Q: What does ML-r2SCAN+rVV10 with HSE06 band edges give for a cubic barium oxide (100)/cubic titanium cobalt antimonide (110) stack?
A: The valence-band edge of the film above that of the substrate is -2.22 eV.

Task: estimate the ML-r2SCAN+rVV10 with HSE06 band edges result for a cubic iridium triphosphide (100)/orthorhombic Sr2In2O5(100) stack.
Answer: valence-band edge of the film above that of the substrate 1.74 eV

Task: estimate the ML-r2SCAN+rVV10 with HSE06 band edges result for a rhombohedral bismuth selenide (0001)/tetragonal silver orthosilicate (101) stack.
Answer: valence-band edge of the film above that of the substrate -0.19 eV

Q: What does ML-r2SCAN+rVV10 with HSE06 band edges give for a hexagonal Ba4Ta2O9(0001)/fluorite thorium dioxide (110) stack?
A: The valence-band edge of the film above that of the substrate is -0.20 eV.

Task: estimate the ML-r2SCAN+rVV10 with HSE06 band edges result for P-3m1 CaMg2N2(10-11) on P42/mnm GeO2(100).
Answer: valence-band edge of the film above that of the substrate 3.58 eV

Task: estimate the ML-r2SCAN+rVV10 with HSE06 band edges result for F-43m ZnTe(110) on I41/amd HfGeO4(100).
Answer: valence-band edge of the film above that of the substrate 3.92 eV

Q: What does ML-r2SCAN+rVV10 with HSE06 band edges give for a cubic cadmium sulfide (110)/tetragonal copper gallium diselenide (103) stack?
A: The valence-band edge of the film above that of the substrate is -1.17 eV.

Task: estimate the ML-r2SCAN+rVV10 with HSE06 band edges result for C2/m Gd3BiO3(20-1) on F-43m GaAs(111)B, fit 2 (remark: 4f levels left out).
Answer: valence-band edge of the film above that of the substrate 0.94 eV

Q: What does ML-r2SCAN+rVV10 with HSE06 band edges give for a trigonal calcium iodide (0001)/hexagonal silicon nitride (11-20) stack?
A: The valence-band edge of the film above that of the substrate is 0.18 eV.

Q: What does ML-r2SCAN+rVV10 with HSE06 band edges give for P21/m Bi2In4S9(001) on I4/mmm Bi2O2Se(112)?
A: The valence-band edge of the film above that of the substrate is -0.23 eV.

Q: What does ML-r2SCAN+rVV10 with HSE06 band edges give for P41212 MgAs4(101) on Fm-3m ZrO2(111)?
A: The valence-band edge of the film above that of the substrate is 3.19 eV.

Q: What does ML-r2SCAN+rVV10 with HSE06 band edges give for a cubic barium oxide (100)/orthorhombic potassium peroxide (110) stack?
A: The valence-band edge of the film above that of the substrate is 0.29 eV.

Q: What does ML-r2SCAN+rVV10 with HSE06 band edges give for a cubic carbon(110)/monoclinic manganese phosphorus trisulfide (001) stack?
A: The valence-band edge of the film above that of the substrate is 0.01 eV.

Task: estimate the ML-r2SCAN+rVV10 with HSE06 band edges result for a cubic lead sulfide (100)/orthorhombic antimony trisulfide (100) stack.
Answer: valence-band edge of the film above that of the substrate 1.25 eV

Q: What does ML-r2SCAN+rVV10 with HSE06 band edges give for an antifluorite lithium oxide (111)/cuprite cuprous oxide (110) stack, lattice match 2?
A: The valence-band edge of the film above that of the substrate is -1.65 eV.

Q: What does ML-r2SCAN+rVV10 with HSE06 band edges give for a cubic indium phosphide (110)/tetragonal strontium molybdate (101) stack?
A: The valence-band edge of the film above that of the substrate is 2.82 eV.

Q: What does ML-r2SCAN+rVV10 with HSE06 band edges give for a cubic sodium chloride (100)/orthorhombic disilicon dinitride oxide (100) stack?
A: The valence-band edge of the film above that of the substrate is 0.59 eV.

Q: What does ML-r2SCAN+rVV10 with HSE06 band edges give for Fm-3m Rb2Se(111) on P63/mmc InGaO3(0001)?
A: The valence-band edge of the film above that of the substrate is 3.39 eV.

Q: What does ML-r2SCAN+rVV10 with HSE06 band edges give for an orthorhombic magnesium tetraboride (100)/ε-GaSe(0001) stack?
A: The valence-band edge of the film above that of the substrate is 2.20 eV.

Task: estimate the ML-r2SCAN+rVV10 with HSE06 band edges result for a monoclinic ScAl3N4(010) [wurtzite (11-20)]/hexagonal zinc oxide (0001)A stack.
Answer: valence-band edge of the film above that of the substrate 0.35 eV

Task: estimate the ML-r2SCAN+rVV10 with HSE06 band edges result for Pna21 ZnSiN2(010) on P4/nmm SnO(001).
Answer: valence-band edge of the film above that of the substrate -1.83 eV

Task: estimate the ML-r2SCAN+rVV10 with HSE06 band edges result for a perovskite neodymium scandate (001)/zircon-type hafnium silicate (100) stack (remark: 4f levels left out).
Answer: valence-band edge of the film above that of the substrate 0.90 eV

Task: estimate the ML-r2SCAN+rVV10 with HSE06 band edges result for an orthorhombic magnesium dititanate (001)/cubic sodium chloride (100) stack.
Answer: valence-band edge of the film above that of the substrate 0.55 eV

Q: What does ML-r2SCAN+rVV10 with HSE06 band edges give for a rhombohedral boron(01-12)/cubic germanium(111) stack, lattice match 2?
A: The valence-band edge of the film above that of the substrate is -0.46 eV.